Estimated by a model fitted to DFT

{"formula": "zincite (ZnO)", "case": "P–vacancy complex (P_O–V_O)", "xc": "ML-estimated HSE", "remark": "shallow levels aren't counted", "(+3/+2) thermodynamic transition level above the valence band edge [eV]": 0.23}
{"formula": "zinc blende SiGe", "case": "K–N complex (K_Ge–Nᵢ), atomically ordered alloy", "xc": "ML-HSE", "remark": "shallow levels aren't counted", "(+1/0) thermodynamic transition level above the valence band edge [eV]": 0.2}
{"formula": "alpha-quartz SiO₂", "sg": "No. 154", "case": "Zn–Zr complex (Zn_Si–Zr_Si)", "xc": "ML-HSE", "remark": "shallow levels aren't counted", "(-1/-2) thermodynamic transition level above the valence band edge [eV]": 3.1}
{"formula": "hexagonal La₂O₃", "sg": "No. 164", "case": "Al–Mg complex (Al_La–Mg_La)", "xc": "estimated HSE", "remark": "shallow levels aren't counted", "(-1/-2) thermodynamic transition level above the valence band edge [eV]": 5.05}